# Values estimated by a neural network (not first-principles results)

With ML-r2SCAN meta-GGA, we obtain for BaIrF6 (barium hexafluoroiridate(IV)) (Fm-3m) a hole mass of 13.4 m_e.

With ML-r2SCAN+rVV10, we obtain for CaSiSb2 (I-42d) a hole mass of 0.287 m_e.

With ML-r2SCAN+U, we obtain for FeMgSiO4 olivine a hole mass of 25.4 m_e.

Calculations on Ba4SbPO (I4mm) with ML-r2SCAN meta-GGA yield a hole mass of 0.39 m_e.

Calculations on B22H4F8O2 (P-1) with ML-r2SCAN+rVV10 yield a hole mass of 2.84 m_e.

With ML-r2SCAN meta-GGA, we obtain for BaLiRbF4 (I4mm) a hole mass of 4.9 m_e.

With ML-r2SCAN+rVV10, we obtain for RbSbF5 (P1) a hole mass of 10.0 m_e.

Calculations on C12H12DyNaO12 (C222_1) with ML-r2SCAN meta-GGA yield a hole mass of 3.3 m_e.

Calculations on OsTl3BrF8 (R-3m) with ML-r2SCAN meta-GGA yield a hole mass of 12.6 m_e.

Calculations on InMnCl6 (Pm) with ML-r2SCAN+U+rVV10 yield a hole mass of 3.19 m_e.

With ML-HSE06 with spin-orbit coupling where it matters, averaged at 300 K, we obtain for Ga3ZnTl4I3Cl18 (P2_1/c) (carriers: both) a mean hole mass in HSE06 of 6.2 mₑ.

Calculations on CaRb2I2Br2 (I4/mmm) with ML-r2SCAN+rVV10 yield a hole mass of 2.70 m_e.

Calculations on BaAg4Ge2S7 (Cc) with ML-HSE06 with spin-orbit coupling where it matters, averaged at 300 K, over all directions yield a mean hole mass in HSE06 of 1.00 mₑ.

Calculations on Ag2CdGeS4 (Pc) with ML-HSE06 with spin-orbit coupling where it matters, averaged at 300 K, over all directions yield a mean hole mass in HSE06 of 1.32 mₑ.

With ML-r2SCAN+U, we obtain for AlCrY2O6 (P2_1/c) a hole mass of 4.7 m_e.

Calculations on Ba3Sc2O5F2 (I4/mmm) with ML-r2SCAN+rVV10 yield a hole mass of 1.93 m_e.

Calculations on Ti2NiH25C10N9O9 (Pc) with ML-r2SCAN+rVV10 yield a hole mass of 6.1 m_e.

Calculations on CuRbH2F8 (C2/m) with ML-r2SCAN meta-GGA yield a hole mass of 6.8 m_e.

With ML-r2SCAN+rVV10, we obtain for BaSnP2 (C2/c) a hole mass of 1.33 m_e.

Calculations on TlKCs2Cl6 (Fm-3m) with ML-r2SCAN+rVV10 yield a hole mass of 2.94 m_e.

Calculations on FeV4HfGeTeO16 (P-1) with ML-r2SCAN meta-GGA yield a hole mass of 22.0 m_e.

Calculations on Pd3TaLaBa3O13 (P6_3mc) with ML-r2SCAN meta-GGA yield a hole mass of 5.8 m_e.

With ML-r2SCAN meta-GGA, we obtain for KLaP4O12 (potassium lanthanum tetraphosphate) (P2_1/c) a hole mass of 19.9 m_e.

Calculations on LiRe4Ag7Br24 (R-3) with ML-r2SCAN+rVV10 yield a hole mass of 4.2 m_e.

With ML-r2SCAN meta-GGA, we obtain for Cs3TlF6 (Amm2) a hole mass of 5.9 m_e.

With ML-r2SCAN meta-GGA, we obtain for ZrLa2S5 (Pnma) a hole mass of 0.72 m_e.

With ML-r2SCAN+U+rVV10, we obtain for Ni5H10Se4O6 (Imm2) a hole mass of 1.55 m_e.

Calculations on C6H7N3 (P2_1/c) with ML-r2SCAN+rVV10 yield a hole mass of 5.6 m_e.

Calculations on ZrTi2O6 (C2/c) with ML-r2SCAN meta-GGA yield a hole mass of 2.54 m_e.

Calculations on CaYAgTe3 (Cmcm) with ML-r2SCAN+rVV10 yield a hole mass of 0.47 m_e.

Calculations on La4Al2O9 (P21/c) with ML-r2SCAN meta-GGA yield a hole mass of 9.9 m_e.

Calculations on Cd2BeTe3 (Cc) with ML-r2SCAN+rVV10 yield a hole mass of 0.56 m_e.